These calculated values have been blurred a little, so none is exact.

The approximate HSE06 hybrid DFT (2+/3+) triple donor level above the valence band for the complex formed by the O vacancy and C on the O site (VO–CO) in ferroelectric orthorhombic hafnia is about 2.19 eV.
Approximate PBE0 | the complex formed by an interstitial H atom and Si on the Al site (Hᵢ–Si(Al)) in theta-aluminum oxide (remark: at or just beyond a band edge in HSE06) | (2-/0) transition level above the valence band | 6.65 eV
Result for the complex formed by N on the S site and N on the S site (NS–NS) in tungstenite (tungsten disulphide) (P6₃/mmc) (remark: N_S–N_S(-1) has its parts in two layers), approximate HSE06 hybrid DFT level, (-/0) acceptor level above the valence band: about 0.17 eV.
The approximate PBE0 number for the (0/+) donor level above the valence band of the complex formed by the La vacancy and Si on the Al site (VLa–SiAl) in rhombohedral perovskite LAO (remark: the host may rearrange around Si_Al–v_La(+1); the host may rearrange around Si_Al–v_La(0)) is about 0.89 eV.
The approximate r2SCAN meta-GGA prediction for the (+/2+) double donor level above the valence band of the complex formed by an interstitial O atom and P on the Si site (Oᵢ–P(Si)) in 4H-silicon carbide (P6₃mc) (remark: at or just beyond a band edge in HSE06) is about -1.1 eV.
